Surrogate-model predictions

formula & case & functional & migration barrier [eV] \\
\hline
4H-SiC & iron interstitial migration, 1+ charge state & surrogate DFT-r2SCAN & 2.23 \\